Estimated by a model fitted to DFT

ML-predicted r2SCAN predicts that interstitial Al atoms in the +3 charge state in ZrO2 (P21/c) (monoclinic) has a migration barrier of 2.19 eV.
surrogate HSE06 gives the Cl_C-Te_C pair in 4H-SiC (remark: shallow levels aren't counted) a ε(+3/+2) measured down from the conduction band edge of 1.33 eV.
ML-HSE06 gives W on Hf's site next to interstitial Hf in monoclinic HfO2 a binding energy of the complex formed via W_Hf(+1) + Hf_i(+3) → W_Hf–Hf_i(+4) of 0.55 eV.